Estimates for ideal, clean interfaces

At the ML-r2SCAN+rVV10 level, Fm-3m Co2MnSi(111) on P21/m PbTi3O7(001) (remark: this method failed a lab check: work of separation) shows a work of separation of 2.26 J/m².